At the ML-r²SCAN+U level, Bi₂MnTiO₆ (space group Pm) shows an effective mass of a hole (m*h) of 5.0 m0.
At the ML-r²SCAN+rVV10 with HSE06 band edges level, Fm-3m TiC(100) on Fm-3m SrO(100) (remark: this method failed a lab check) shows a φBn of 2.39 eV.
According to ML-r²SCAN, Ta₂Ir₂Ge(111) surface (space group Cmcm) has a vacuum work function of 4.44 eV.
At the ML-r²SCAN+U level, CaAl₂O₄ (space group Cmcm) (remark: without LO-TO splitting) shows an ω_max(Γ) of 788 cm⁻¹.
At the ML-HSE level, Ir on Ni's site in NiO2 (space group P-3m1) (remark: further charges may be stable) shows a (0/-1) defect level above the top of the valence band of 2.19 eV.
At the ML-PBEsol+U level, La₂InMoO₆ (space group C2/m) (remark: without LO-TO splitting) shows an ω_max(Γ) of 634 cm⁻¹.
According to ML-r²SCAN, GaPO₄ (space group P2₁) has an incompressibility of 18.1 GPa.
According to ML-r²SCAN+rVV10, MnP-structured IrSi(011) covered by TiAl(101) (remark: this method failed a lab check) has a work of separation of 3.63 J/m2.
At the ML-r²SCAN level, Mg₂ScSe₃ (space group C2/m) shows an incompressibility of 70 GPa.
According to ML-r²SCAN+rVV10, Cs₂Cd₃Te₄ (space group Ibam) has an average LTC at 300 K excluding isotope scattering, from r2SCAN Boltzmann transport calculations of 0.53 W/(m K).
According to ML-r²SCAN+rVV10, a bilayer of RuOBr₂ (remark: this method failed a lab check) has a work of separation of 0.276 J/m2.
At the ML-r²SCAN level, YCoSi₂(010) surface (space group Cmcm) shows a γ_surf of 1.79 J/m2.